Values estimated by a neural network.

We ran ML-DFT (r2SCAN) on CuRu<sub>4</sub>O<sub>7</sub> [#63] and found that its rigidity modulus is 63 GPa.

We ran ML-r2SCAN+rVV10 on Sr<sub>2</sub>AuAs [#225] and found that its rigidity modulus is 30.0 GPa.

We ran ML-DFT (r2SCAN) on Er2PdSi3 [C2/c] and found that its rigidity modulus is 64 GPa.

When Ba<sub>2</sub>AgSb<sub>2</sub> [#194] is calculated with ML-DFT (PBEsol), the rigidity modulus is 18.0 GPa.

When NiMg<sub>2</sub>V<sub>2</sub>O<sub>8</sub> [#14] is calculated with ML-DFT (r2SCAN), the rigidity modulus is 63 GPa.

When Ru<sub>2</sub>Ir<sub>4</sub>Pd [#166] is calculated with ML-DFT (r2SCAN), the rigidity modulus is 183 GPa.

We ran ML-DFT (r2SCAN) on AgErS2 [R-3m] and found that its rigidity modulus is 16.2 GPa.

We ran ML-DFT (r2SCAN) on Sr<sub>31</sub>Cd<sub>16</sub>P<sub>32</sub> [#8] and found that its rigidity modulus is 30.2 GPa.

When Mn<sub>3</sub>Sn<sub>3</sub>O<sub>8</sub>F<sub>4</sub> [#12] is calculated with ML-r2SCAN+U, the rigidity modulus is 56 GPa.

When GdInAl34N36 [P3m1] is calculated with ML-DFT (r2SCAN), the rigidity modulus is 122 GPa.

When La<sub>2</sub>Au<sub>3</sub>Al<sub>4</sub>Ge<sub>2</sub> [#65] is calculated with ML-DFT (r2SCAN), the rigidity modulus is 50 GPa.

When CsK<sub>7</sub>Au<sub>2</sub>O [#107] is calculated with ML-DFT (r2SCAN), the rigidity modulus is 4.31 GPa.

We ran ML-r2SCAN+rVV10 on Li7ScCo4Cu6Ge6 [P-43m] and found that its rigidity modulus is 58 GPa.

We ran ML-r2SCAN+D4 on Hf<sub>3</sub>C<sub>2</sub>O<sub>2</sub> [#166] and found that its rigidity modulus is 109 GPa.

When LaSb<sub>3</sub>S<sub>6</sub> [#7] is calculated with ML-DFT (r2SCAN), the rigidity modulus is 15.4 GPa.

When Ba<sub>7</sub>H<sub>12</sub>I<sub>2</sub> [#174] is calculated with ML-DFT (r2SCAN), the rigidity modulus is 20.0 GPa.